Output of a DFT surrogate for possibly hypothetical materials (not first-principles results)

| Formula | Symmetry | Functional | Electron effective mass [electron masses] |
|---|---|---|---|
| calcium zinc oxysulfide | P63mc, no. 186 | ML-r2SCAN | 0.29 |
| CeAgTeS | R-3m | ML-r2SCAN+rVV10 | 8.2 |
| Na3Tl2I5 | C2/m | ML-r2SCAN+rVV10 | 0.51 |
| Na4MoO4 | P-1, no. 2 | ML-r2SCAN | 2.33 |
| Li3GaP2 | Ibam | ML-r2SCAN | 0.41 |
| NaTl2GaI4 | P2/m, no. 10 | ML-r2SCAN+rVV10 | 0.32 |
| LiIn5S8 | P-42m, no. 111 | ML-r2SCAN | 0.249 |
| TlWCl6 | C2/c, no. 15 | ML-r2SCAN+U+rVV10 | 2.43 |
| NaSiBO4 | P63 | ML-r2SCAN | 0.54 |
| K3Cu4O8 | R-3m, no. 166 | ML-r2SCAN+U | 4.1 |
| FePdBr6 | P-1 | ML-r2SCAN+U+rVV10 | 1.88 |
| Sc2AlGa3Fe6O18 | R-3, no. 148 | ML-r2SCAN | 13.2 |
| Na2Hf6TlB2N11 | P1, no. 1 | ML-r2SCAN | 0.93 |
| Cs2MgCdAs2 | P-4m2, no. 115 | ML-r2SCAN+rVV10 | 0.162 |
| Na2MgF4 | I4/mmm, no. 139 | ML-r2SCAN+rVV10 | 0.57 |
| Cs5AlSnF12 | I4/mmm, no. 139 | ML-r2SCAN | 0.69 |
| Li2VO3 | Cc, no. 9 | ML-r2SCAN+U+rVV10 | 3.2 |
| K3MoO5 | P3m1, no. 156 | ML-r2SCAN+U | 20.7 |
| Al2GaSi2As3 | P-1, no. 2 | ML-r2SCAN+rVV10 | 0.37 |
| Ga6Si5Ag8Se11 | P-1, no. 2 | ML-r2SCAN | 0.28 |
| BaAs2O6 | P43212, no. 96 | ML-r2SCAN+U | 0.47 |
| La6Be4Ge3S2O21 | P1 | ML-r2SCAN | 3.3 |
| C8H10CdCl2N4 | Pc, no. 7 | ML-r2SCAN+rVV10 | 4.9 |
| CaZn7O8 | P3m1, no. 156 | ML-HSE06 with spin-orbit coupling where it matters, over all directions | 0.263 |